Estimated by a model fitted to DFT

{"compound": "Pm-3m NbIr3(110) on I-4 Cu2ZnSnSe4(100)", "method": "ML-r2SCAN+rVV10", "remark": "this method failed a lab check: work of separation", "separation work [J/m2]": 2.9}
{"compound": "fcc Ag(111) grown on cubic Co2MnSi(110)", "method": "ML-r2SCAN+rVV10", "separation work [J/m2]": 2.6}
{"compound": "cubic K2SnCl6(110) grown on orthorhombic BaZnF4(010)", "method": "ML-r2SCAN+rVV10", "separation work [J/m2]": 0.2}
{"compound": "orthorhombic ZrGe2(010) grown on hexagonal WS2(0001)", "method": "ML-r2SCAN+rVV10", "remark": "this method failed a lab check: work of separation", "separation work [J/m2]": 0.9}